{"compound": "monoclinic hafnium zirconate", "space_group": "P2₁, #4", "system": "Zr self-interstitial", "method": "ML-r2SCAN with HSE06 band edges", "remark": "further charges may be stable", "(+/0) donor level above the valence band [eV]": 4.01}
{"compound": "Sr2HgTeO6", "space_group": "P21/c", "system": "interstitial H", "method": "ML-DD-RSH-CAM", "remark": "further charges may be stable", "(+/0) donor level above the valence band [eV]": 3.42}
{"compound": "monoclinic silicon(IV) sulfide", "space_group": "P2₁/c, #14", "system": "As-for-Si substitution", "method": "ML-DD-RSH-CAM", "remark": "further charges may be stable", "(+/0) donor level above the valence band [eV]": 2.34}
{"compound": "CdSe", "space_group": "P63mc", "system": "Br on Se's site", "method": "ML-HSE06", "remark": "further charges may be stable", "(+/0) donor level above the valence band [eV]": 1.58}
{"compound": "LuMgGaS4", "space_group": "Imma", "system": "Zr on Lu's site", "method": "ML-HSE06", "remark": "further charges may be stable", "(+/0) donor level above the valence band [eV]": 1.62}
{"compound": "rhombohedral cadmium monoxide", "space_group": "R3m, #160", "system": "F-for-O substitution", "method": "ML-HSE06", "remark": "further charges may be stable", "(+/0) donor level above the valence band [eV]": 1.03}
{"compound": "hexagonal gallium monophosphide", "space_group": "P6₃mc, #186", "system": "S-for-P substitution", "method": "ML-HSE06", "remark": "further charges may be stable", "(+/0) donor level above the valence band [eV]": 2.17}
{"compound": "monoclinic GaCaAgTe₃", "space_group": "Cm, #8", "system": "Si-for-Ga substitution", "method": "ML-HSE06", "remark": "further charges may be stable", "(+/0) donor level above the valence band [eV]": 0.74}
{"compound": "hexagonal carborundum", "space_group": "P6₃mc, #186", "system": "Co-for-C substitution", "method": "ML-HSE06", "remark": "further charges may be stable", "(+/0) donor level above the valence band [eV]": 1.07}
{"compound": "monoclinic Ga₃Cu₃Te₄S₂", "space_group": "C2, #5", "system": "Si-for-Ga substitution", "method": "ML-r2SCAN+rVV10 with HSE06 band edges", "remark": "further charges may be stable", "(+/0) donor level above the valence band [eV]": 1.32}
{"compound": "cubic indium monophosphide", "space_group": "F4̄3m, #216", "system": "Mg-for-In substitution", "method": "ML-DD-RSH-CAM", "remark": "further charges may be stable", "(+/0) donor level above the valence band [eV]": 0.01}
{"compound": "orthorhombic Au₂Se₃O₁₀", "space_group": "Cmc2₁, #36", "system": "S-for-O substitution", "method": "ML-HSE06", "remark": "further charges may be stable", "(+/0) donor level above the valence band [eV]": 0.94}
{"compound": "LiLaSe2", "space_group": "P-3m1", "system": "interstitial Se", "method": "ML-HSE06", "remark": "further charges may be stable", "(+/0) donor level above the valence band [eV]": 0.58}
{"compound": "orthorhombic RaBaO₄", "space_group": "Cmmm, #65", "system": "missing Ba atom", "method": "ML-r2SCAN with HSE06 band edges", "remark": "further charges may be stable", "(+/0) donor level above the valence band [eV]": 0.54}
{"compound": "trigonal trigermanium tetranitride", "space_group": "P31c, #159", "system": "Ge self-interstitial", "method": "ML-HSE06", "remark": "further charges may be stable", "(+/0) donor level above the valence band [eV]": 3.18}
{"compound": "monoclinic CaB₃O₆H", "space_group": "C2/m, #12", "system": "N-for-O substitution", "method": "ML-r2SCAN with HSE06 band edges", "remark": "further charges may be stable", "(+/0) donor level above the valence band [eV]": 0.86}
{"compound": "tetragonal ZnBa₂As₂", "space_group": "I4/mmm, #139", "system": "La-for-Ba substitution", "method": "ML-DD-RSH-CAM", "remark": "further charges may be stable", "(+/0) donor level above the valence band [eV]": 1.08}
{"compound": "monoclinic CdCaGe₂O₆", "space_group": "C2/c, #15", "system": "missing Ge atom", "method": "ML-r2SCAN with HSE06 band edges", "remark": "further charges may be stable", "(+/0) donor level above the valence band [eV]": 1.22}
{"compound": "monoclinic In₂Sr₃P₄", "space_group": "C2/c, #15", "system": "P self-interstitial", "method": "ML-HSE06", "remark": "further charges may be stable", "(+/0) donor level above the valence band [eV]": 0.55}
{"compound": "LiCuS2", "space_group": "Pnnm", "system": "Nb on Cu's site", "method": "ML-r2SCAN+rVV10 with HSE06 band edges", "remark": "further charges may be stable", "(+/0) donor level above the valence band [eV]": 0.91}
{"compound": "monoclinic MoScO₄", "space_group": "C2/m, #12", "system": "O self-interstitial", "method": "ML-HSE06", "remark": "further charges may be stable", "(+/0) donor level above the valence band [eV]": 0.99}
{"compound": "K2GeF6", "space_group": "P-3m1", "system": "O on F's site", "method": "ML-HSE06", "remark": "further charges may be stable", "(+/0) donor level above the valence band [eV]": 1.83}
{"compound": "monoclinic ScBaBSe₄", "space_group": "P2₁/m, #11", "system": "missing Sc atom", "method": "ML-HSE06", "remark": "further charges may be stable", "(+/0) donor level above the valence band [eV]": 0.38}
{"compound": "orthorhombic Nb₂ScZnN₅", "space_group": "Pnma, #62", "system": "Zn-on-N antisite defect", "method": "ML-DD-RSH-CAM", "remark": "further charges may be stable", "(+/0) donor level above the valence band [eV]": 1.96}
{"compound": "rhombohedral indium(II) selenide", "space_group": "R3m, #160", "system": "Cl-for-Se substitution", "method": "ML-r2SCAN+rVV10 with HSE06 band edges", "remark": "further charges may be stable", "(+/0) donor level above the valence band [eV]": 1.12}
{"compound": "cubic RhBiSe", "space_group": "P2₁3, #198", "system": "I-for-Se substitution", "method": "ML-DD-RSH-CAM", "remark": "further charges may be stable", "(+/0) donor level above the valence band [eV]": 0.61}
{"compound": "cubic indium monoarsenide", "space_group": "F4̄3m, #216", "system": "Ce-for-In substitution", "method": "ML-r2SCAN with HSE06 band edges", "remark": "further charges may be stable", "(+/0) donor level above the valence band [eV]": 0.06}
{"compound": "wolframite indium orthoniobate", "system": "O self-interstitial", "method": "ML-r2SCAN with HSE06 band edges", "remark": "further charges may be stable", "(+/0) donor level above the valence band [eV]": 1.27}
{"compound": "TeO3", "space_group": "R-3c", "system": "Cl on O's site", "method": "ML-r2SCAN with HSE06 band edges", "remark": "further charges may be stable", "(+/0) donor level above the valence band [eV]": 2.92}
{"compound": "monoclinic scandium sesquiselenide", "space_group": "C2/m, #12", "system": "missing Se atom", "method": "ML-HSE06", "remark": "further charges may be stable", "(+/0) donor level above the valence band [eV]": 1.39}
{"compound": "Ruddlesden–Popper Zr₂Ba₃O₇", "system": "Cl-for-O substitution", "method": "ML-r2SCAN with HSE06 band edges", "remark": "further charges may be stable", "(+/0) donor level above the valence band [eV]": 4.70}
{"compound": "cubic zinc(II) sulfide", "space_group": "F4̄3m, #216", "system": "Ni-for-Zn substitution", "method": "ML-r2SCAN with HSE06 band edges", "remark": "further charges may be stable", "(+/0) donor level above the valence band [eV]": 0.41}